Formula  Space group  Case  Method  Result
Mg4Ga3Ge  Pmm2  (010) surface plane  ML-RPBE  adsorption energy of OH by RPBE -1.2 eV
Mg2CoGe  P6_3/mmc  (10-14) surface plane  ML-RPBE  adsorption energy of Cl by RPBE -1.8 eV
Ga9Sn2SiBiAs5  C2  (100) surface plane  an ML model of the study of adsorption in HSE06+D4 (starting from r²SCAN's structures)  adsorption energy of O by HSE06+D4 0.3 eV
Ge3Sn  P63/mmc  (10-10) surface  ML-BEEF-vdW, on RPBE's structures  adsorption energy of O by BEEF-vdW 0.2 eV
ScPd2Ga  Fm-3m  (110) surface plane  an ML model of the study of adsorption in HSE06 (starting from r²SCAN's structures)  adsorption energy of H by HSE06 -0.5 eV
La5Zn2Te  I4/mcm  (001) surface plane  ML-RPBE  adsorption energy of CH3 by RPBE 0.4 eV
ordered VAl1.5Ga0.5  P6_3/mmc  (10-12) surface plane  ML-RPBE  adsorption energy of N by RPBE -1.2 eV
HoRhGe  Pnma  (010) surface  ML-RPBE  adsorption energy of N2 by RPBE -0.6 eV
ZrTi3As2P2  P3m1  (0001) surface plane  ML-RPBE  adsorption energy of N by RPBE -1.4 eV
Ac4GeCu3  Cmmm  (310) surface  ML-RPBE  adsorption energy of H by RPBE -0.6 eV
Pt8PTe7  Cm  (021) surface plane  ML-RPBE  adsorption energy of C by RPBE 3.7 eV
Ag3Sb  Pmmn  (001) surface  ML-r2SCAN  adsorption energy of H by r2SCAN 0.1 eV
MgInGaS4  Imma  (011) surface plane  an ML model of the study of adsorption in HSE06 (starting from r²SCAN+rVV10's structures)  adsorption energy of S by HSE06 0.3 eV
KCuFeSe2  I-4m2  (100) surface plane  ML-r2SCAN  adsorption energy of S by r2SCAN -0.3 eV
Th2NiB10  Pbam  (100) surface  ML-RPBE  adsorption energy of O by RPBE -2.1 eV
Hf3Zr24In2Ge35  Cmm2  (113) surface plane  ML-r2SCAN  adsorption energy of N by r2SCAN -1.2 eV
Ti2VCo2  R-3m  (11-20) surface plane  ML-BEEF-vdW, on RPBE's structures  adsorption energy of H by BEEF-vdW -0.9 eV
Hf2MnCo  P4/mmm  (001) surface plane  ML-r2SCAN  adsorption energy of H by r2SCAN -0.9 eV
Ag2Ti2Te3S  Fdd2  (010) surface plane  an ML model of the study of adsorption in HSE06 (starting from r²SCAN's structures)  adsorption energy of H by HSE06 0.2 eV
Sc2Mo3GeB2  Cm  (13-3) surface plane  an ML model of the study of adsorption in HSE06 (starting from r²SCAN's structures)  adsorption energy of N by HSE06 -2.3 eV
Li10CuSi2Sb10Rh  P-3m1  (10-10) surface plane  an ML model of the study of adsorption in HSE06 (starting from r²SCAN's structures)  adsorption energy of N by HSE06 0.7 eV
Pd3Rh2  C2/m  (11-2) surface plane  an ML model of the study of adsorption in HSE06+D4 (starting from r²SCAN's structures)  adsorption energy of N by HSE06+D4 -0.3 eV
TlMo4Se6S2  Cm  (023) surface plane  ML-r2SCAN  adsorption energy of NH3 by r2SCAN -1.1 eV
Hf32N31  Pm-3m  (111) surface plane  an ML model of the study of adsorption in HSE06 (starting from r²SCAN's structures)  adsorption energy of Cl by HSE06 -2.6 eV